| Formula | Symmetry | System | Theory | Enthalpy of dissolution of the solute from its elemental form [eV] |
|---|---|---|---|---|
| zirconium | #194 | dilute Cu solute | ML-DFT-r2SCAN | 0.58 |